Rough figures, taken from calculations and perturbed at random

[approximate HSE06] 4H-SiC, Ga_Si-F_i complex: 0/-2 charge-state transition energy above the VBM = 1.61 eV